* As3FeS6 (R-3): ML-r²SCAN hole mass 1.74 m_e
* C13H8BrNOS (P21): ML-r²SCAN+rVV10 hole mass 6.9 m_e
* BaZn(SeO3)2 (C2/c): ML-r²SCAN+rVV10 hole mass 4.6 m_e
* Li4CaCr3O12 (I-42d): ML-r²SCAN hole mass 10.7 m_e
* SrLa2Al10O19 (Cm): ML-r²SCAN hole mass 6.3 m_e
* Cs2ReSF4 (Cmcm): ML-r²SCAN hole mass 18.7 m_e
* K2SnF6 (P-3m1): ML-r²SCAN hole mass 11.0 m_e
* Be2ZnGe3N6 (Pna21), carriers: holes: ML-HSE06 with spin-orbit coupling where it matters, averaged at 300 K, over all directions mean hole mass in HSE06 1.22 mₑ
* Cu2Ti3P6TeO24 (R3): ML-r²SCAN hole mass 38 m_e
* Tl2CrPtRhS5 (P21/c): ML-r²SCAN hole mass 1.09 m_e
* SrBa(CO3)2 (P-1): ML-r²SCAN+U hole mass 3.8 m_e
* MgZrO3 (R3c): ML-r²SCAN hole mass 3.8 m_e